Crystal & Functional & Remark & Result \\
\hline
Zn0.9375Cd0.0625Se/Ge on Ge(001) & ML-HSE06+SOC & this method failed a lab check & barrier height for electrons going from Zn$_{0.9375}$Cd$_{0.0625}$Se to Ge -0.01 eV \\
ZnMgTe (18.75% Zn)/Cd$_{0.5625}$Mg$_{0.4375}$Se$_{0.3125}$Te$_{0.6875}$ heterostructure, coherently strained to (110)-oriented MgSe$_{0.1875}$Te$_{0.8125}$ & ML-HSE06+SOC & this method failed a lab check & barrier height for electrons going from Zn$_{0.1875}$Mg$_{0.8125}$Te to Cd$_{0.5625}$Mg$_{0.4375}$Se$_{0.3125}$Te$_{0.6875}$ -0.78 eV \\
InAs0.0625P0.9375/Al0.125Ga0.875Sb on GaSb(001) & ML-HSE06+SOC & this method failed a lab check & barrier height for electrons going from InAs$_{0.0625}$P$_{0.9375}$ to Al$_{0.125}$Ga$_{0.875}$Sb 0.56 eV \\
AlPSb (43.75% Sb)/InAlP (87.5% In) heterostructure, coherently strained to (001)-oriented InP & ML-HSE06+SOC & this method failed a lab check & barrier height for electrons going from AlP$_{0.5625}$Sb$_{0.4375}$ to In$_{0.875}$Al$_{0.125}$P -0.12 eV \\
InGaAs (37.5% In)/GaAsSb (56.25% Sb) heterostructure, coherently strained to (001)-oriented InP & ML-HSE06+SOC & this method failed a lab check & barrier height for electrons going from In$_{0.375}$Ga$_{0.625}$As to GaAs$_{0.4375}$Sb$_{0.5625}$ 0.49 eV \\
InAsP (68.75% P)/Al$_{0.625}$Ga$_{0.375}$As$_{0.75}$Sb$_{0.25}$ heterostructure, coherently strained to (001)-oriented In$_{0.375}$Al$_{0.625}$As & ML-HSE06+SOC & this method failed a lab check & barrier height for electrons going from InAs$_{0.3125}$P$_{0.6875}$ to Al$_{0.625}$Ga$_{0.375}$As$_{0.75}$Sb$_{0.25}$ 0.75 eV \\
ZnS$_{0.375}$Se$_{0.1875}$Te$_{0.4375}$/InGaP (56.25% In) heterostructure, coherently strained to (001)-oriented GaAs & ML-HSE06+SOC & this method failed a lab check & barrier height for electrons going from ZnS$_{0.375}$Se$_{0.1875}$Te$_{0.4375}$ to In$_{0.5625}$Ga$_{0.4375}$P -0.30 eV \\
Cd$_{0.4375}$Mg$_{0.5625}$S$_{0.9375}$Se$_{0.0625}$/ZnMgSe (81.25% Zn) heterostructure, coherently strained to (001)-oriented Zn$_{0.125}$Cd$_{0.875}$Se & ML-HSE06+SOC & this method failed a lab check & barrier height for electrons going from Cd$_{0.4375}$Mg$_{0.5625}$S$_{0.9375}$Se$_{0.0625}$ to Zn$_{0.8125}$Mg$_{0.1875}$Se -0.03 eV \\
Hg0.375Cd0.1875Mg0.4375Se/Zn0.4375Cd0.5625S0.5Te0.5 on ZnTe(110) & ML-HSE06+SOC & this method failed a lab check & barrier height for electrons going from Hg$_{0.375}$Cd$_{0.1875}$Mg$_{0.4375}$Se to Zn$_{0.4375}$Cd$_{0.5625}$S$_{0.5}$Te$_{0.5}$ 0.45 eV \\
Ge/SiGe (62.5% Ge) heterostructure, coherently strained to (110)-oriented In$_{0.6875}$Ga$_{0.3125}$P & ML-HSE06+SOC & this method failed a lab check & barrier height for electrons going from Ge to Si$_{0.375}$Ge$_{0.625}$ 0.02 eV \\
In0.625Al0.375P/In0.375Ga0.625As0.9375Sb0.0625 on GaAs(110) & ML-HSE06+SOC & this method failed a lab check & barrier height for electrons going from In$_{0.625}$Al$_{0.375}$P to In$_{0.375}$Ga$_{0.625}$As$_{0.9375}$Sb$_{0.0625}$ -0.48 eV \\
AlAs/InGaP (62.5% In) heterostructure, coherently strained to (001)-oriented InSb & ML-HSE06+SOC & this method failed a lab check & barrier height for electrons going from AlAs to In$_{0.625}$Ga$_{0.375}$P -0.37 eV \\
InGaAs (12.5% In)/Cd$_{0.1875}$Mg$_{0.8125}$S$_{0.125}$Se$_{0.875}$ heterostructure, coherently strained to (001)-oriented MgS$_{0.25}$Te$_{0.75}$ & ML-HSE06+SOC & this method failed a lab check & barrier height for electrons going from In$_{0.125}$Ga$_{0.875}$As to Cd$_{0.1875}$Mg$_{0.8125}$S$_{0.125}$Se$_{0.875}$ 0.98 eV \\
Al$_{0.5625}$Ga$_{0.4375}$As$_{0.6875}$P$_{0.3125}$/GeSn (3.125% Sn) heterostructure, coherently strained to (001)-oriented GaAs$_{0.4375}$P$_{0.5625}$ & ML-HSE06+SOC & this method failed a lab check & barrier height for electrons going from Al$_{0.5625}$Ga$_{0.4375}$As$_{0.6875}$P$_{0.3125}$ to Ge$_{0.96875}$Sn$_{0.03125}$ -0.06 eV \\
InAs/In$_{0.125}$Al$_{0.75}$Ga$_{0.125}$Sb heterostructure, coherently strained to (001)-oriented GaSb & ML-HSE06+SOC & this method failed a lab check & barrier height for electrons going from InAs to In$_{0.125}$Al$_{0.75}$Ga$_{0.125}$Sb 1.40 eV \\
In0.25Al0.75P/ZnSe on Al0.875Ga0.125P(110) & ML-HSE06+SOC & this method failed a lab check & barrier height for electrons going from In$_{0.25}$Al$_{0.75}$P to ZnSe 0.33 eV \\
InAs/In0.125Ga0.875Sb on InP(110) & ML-HSE06+SOC & this method failed a lab check & barrier height for electrons going from InAs to In$_{0.125}$Ga$_{0.875}$Sb 0.72 eV \\
InAlAs (56.25% In)/GaAs heterostructure, coherently strained to (001)-oriented InP & ML-HSE06+SOC & this method failed a lab check & barrier height for electrons going from In$_{0.5625}$Al$_{0.4375}$As to GaAs -0.21 eV \\
CdSSe (81.25% Se)/InAlAs (87.5% In) heterostructure, coherently strained to (110)-oriented GaSb & ML-HSE06+SOC & this method failed a lab check & barrier height for electrons going from CdS$_{0.1875}$Se$_{0.8125}$ to In$_{0.875}$Al$_{0.125}$As -0.17 eV \\
Al0.875Ga0.125As0.8125P0.1875/AlAs on GaAs(001) & ML-HSE06+SOC & this method failed a lab check & barrier height for electrons going from Al$_{0.875}$Ga$_{0.125}$As$_{0.8125}$P$_{0.1875}$ to AlAs 0.02 eV \\
GaAsSb (12.5% Sb)/GaAsP (56.25% P) heterostructure, coherently strained to (001)-oriented InP & ML-HSE06+SOC & this method failed a lab check & barrier height for electrons going from GaAs$_{0.875}$Sb$_{0.125}$ to GaAs$_{0.4375}$P$_{0.5625}$ 0.28 eV \\
Si0.75Ge0.25/GaAs on Si0.5Ge0.5(001) & ML-HSE06+SOC & this method failed a lab check & barrier height for electrons going from Si$_{0.75}$Ge$_{0.25}$ to GaAs 0.40 eV \\
SiGe (90.625% Ge)/In$_{0.625}$Ga$_{0.375}$As$_{0.5}$P$_{0.5}$ heterostructure, coherently strained to (110)-oriented GaAs & ML-HSE06+SOC & this method failed a lab check & barrier height for electrons going from Si$_{0.09375}$Ge$_{0.90625}$ to In$_{0.625}$Ga$_{0.375}$As$_{0.5}$P$_{0.5}$ -0.09 eV \\
CdSeTe (93.75% Te)/ZnMgTe (43.75% Zn) heterostructure, coherently strained to (001)-oriented CdS$_{0.5}$Te$_{0.5}$ & ML-HSE06+SOC & this method failed a lab check & barrier height for electrons going from CdSe$_{0.0625}$Te$_{0.9375}$ to Zn$_{0.4375}$Mg$_{0.5625}$Te 0.87 eV \\